1. tetragonal PbTiO₃(100)/LaFeO₃(100) heterojunction: ML-r2SCAN+rVV10 with HSE06 band edges E_v(PbTiO₃) - E_v(LaFeO₃) 0.15 eV
2. AgAsCuInSe₂ (space group P1): ML-r2SCAN plasma frequency ω_p 0.75 eV
3. Ba₃CaO₉Pa₂ (space group P3̄m1), neutral O monovacancy (VO), O-rich conditions: ML-r2SCAN E_form 6.49 eV
4. monolayer Sb2Te3 on Ta2Se: ML-r2SCAN+rVV10 unrelaxed interfacial cleavage energy 0.31 J m⁻²
5. N₃Nb₄(101̄7) surface (space group R3̄m): ML-RPBE RPBE adsorption energy of H -0.94 eV
6. Pbcn W2C(101) on Pm-3m CsBr(110): ML-r2SCAN+rVV10 (remark: this method failed a lab check) work of separation per unit area 0.81 J m⁻²
7. Ba₂Li₆Sr(001) surface (space group C2/m): ML-r2SCAN+rVV10 WF 2.66 eV
8. Ir₂La₂Ni (space group Cmce): ML-r2SCAN bulk resistivity at room temperature 77 μΩ-cm
9. C₅Ga₅Ti₂(0001) surface (space group P6₃/mmc): ML-r2SCAN WF 3.83 eV
10. Br₉Rb₃Rh₂ (space group R3̄c): ML-vdW-DF-cx E_f -1.05 eV atom⁻¹
11. ScSe₃U (space group Cmcm), neutral Se monovacancy (VSe), Se-rich conditions: ML-r2SCAN E_form 3.95 eV
12. LiCoO₂(0001)/SnSe(100) [Pnma] heterojunction, coincidence cell 2: ML-r2SCAN+rVV10 with HSE06 band edges E_v(LiCoO₂) - E_v(SnSe) -0.95 eV
13. Bi₄Cd₄O₇S₇Sn₄(110) surface (space group C2/m): ML-RPBE surface energy 0.19 J m⁻²
14. amorphous Ge₄₉Si₁₇Se₃₄ (at.%): ML-r2SCAN+rVV10 (remark: a learned potential made the glass) modulus of elasticity in tension 51.4 GPa
15. Ta(100) on top of ScPO₄(110): ML-r2SCAN+rVV10 (remark: this method failed a lab check) work of separation per unit area 1.47 J m⁻²
16. monazite-type O₄PPr: ML-r2SCAN hole mass 4.7 mₑ
17. amorphous SiO₂–MgO (77 mol% SiO₂, 23 mol% MgO): ML-r2SCAN+rVV10 (remark: a learned potential made the glass) material density 2.41 g cm⁻³
18. B₇Cu₃O₁₂ (space group F4̄3c): ML-r2SCAN+U and HSE06 ε_inf 3.20
19. amorphous HfO₂–ZrO₂–Al₂O₃–Ta₂O₅ (60.8 mol% HfO₂, 28.7 mol% ZrO₂, 5.5 mol% Al₂O₃, 5 mol% Ta₂O₅): ML-r2SCAN with HSE06's shift (remark: a learned potential made the glass; this method failed a lab check) predicted Tauc bandgap E_g 5.10 eV
20. Ga₄Sb₂SnTe (space group I4̄2m): ML-r2SCAN ion-clamped dielectric constant (r²SCAN) 15.8
21. O₄SrW (space group I4₁/amd), O monovacancy (VO): ML-r2SCAN with HSE06 band edges (remark: further charges may be stable) (0/-1) acceptor level above the valence band 5.94 eV
22. Hg8Cd7SnO16 (space group C2/m): ML-HSE06 predicted E_gap 0.17 eV
23. ErSb(100) on top of Ba₂ZnAs₂(010): ML-r2SCAN+rVV10 (remark: this method failed a lab check) work of separation per unit area 0.70 J m⁻²
24. Fr3Ba2AmO6 (space group P21), Fr and O on each other's sites, charge: 0: ML-r2SCAN antisite pair formation energy (nearby sites) 4.48 eV
25. interface of Ba₀.₅Pb₀.₅HfO₃ with SrGeO₃, strained to PrScO₃ (001): an ML model of a dielectric-dependent hybrid with spin–orbit coupling (remark: this method failed a lab check) E_v(Ba₀.₅Pb₀.₅HfO₃) - E_v(SrGeO₃) 0.34 eV
26. Cu₅Ga₅Sr₂ (space group Pmmm): ML-r2SCAN+rVV10 bulk modulus B_0 83 GPa
27. Fd-3m ZnAl2S4(110) on Cmcm Ta3N5(110): ML-r2SCAN+rVV10 with HSE06 band edges E_v(ZnAl₂S₄) - E_v(Ta₃N₅) -0.30 eV
28. B₄Ca₃Ga₈Rh₆Ru₂Sr (space group C2): ML-r2SCAN E_f -0.63 eV atom⁻¹
29. ClGeTi(001) surface (space group P2₁/m): ML-r2SCAN+rVV10 surface energy 0.15 J m⁻²
30. AgScTe₄V₂ (space group Pmna), N atom occupying a Te lattice site (N_Te): an ML model of the study of a defect (r2SCAN+rVV10, against HSE06's band edges) (remark: further charges may be stable) E_form (mid-gap Fermi level, growth conditions favoring the defect) 2.02 eV
31. MnPd₁₄W(101) surface (space group P4/mmm): ML-r2SCAN WF 4.72 eV
32. amorphous Ta₀.₅₅La₀.₄₅O₁.₅₇N₀.₃₂: ML-r2SCAN+rVV10 (remark: a learned potential made the glass) E_form -3.11 eV atom⁻¹